# Values estimated by a neural network for materials that may not exist (not calculations)

With ML-r2SCAN+rVV10 with HSE06 band edges, we obtain for the interface between Cu (001) and Li2O (110) an electron barrier of 3.50 eV.

With ML-r2SCAN+rVV10 with HSE06 band edges, we obtain for the interface between Au (111) and LaScO3 (010) an electron barrier of 3.99 eV.

Calculations on Zn(0001) on SnO2(110) (rutile structure) with ML-r2SCAN+rVV10 with HSE06 band edges yield an electron barrier of -0.43 eV.

With ML-r2SCAN+rVV10 with HSE06 band edges, we obtain for Sb(0001) on CeO2(111) (fluorite structure) an electron barrier of 1.01 eV.